These calculated values have been blurred a little, so none is exact

approximate HSE06 gives the first-neighbour pair formed by N on the O sublattice and the In-on-Sn substitution in rutile SnO2 a thermodynamic +3/-1 level above the valence band of 1.31 eV.
approximate HSE06 predicts that Ca on Hf's site next to Sc on Hf's site in monoclinic HfO2 (remark: the host may rearrange around Ca_Hf–Sc_Hf(-1)) has a thermodynamic -1/-3 level above the valence band of 1.18 eV.
approximate HSE06 predicts that an aluminum atom occupying a scandium site next to a vacant scandium site in cubic Sc2O3 [Ia-3] (remark: the host may rearrange around Al_Sc–v_Sc(+2); the host may rearrange around Al_Sc–v_Sc(+1)) has a +2/+1 level, VBM-referenced of 0.34 eV.
approximate HSE06 gives a nearest-neighbor pair of a zinc vacancy and substitutional aluminum on the zinc sublattice in zinc-blende ZnSe [F-43m] (remark: the host may rearrange around Al_Zn–v_Zn(+1)) a ε(+1/0) above the valence band maximum of 0.3 eV.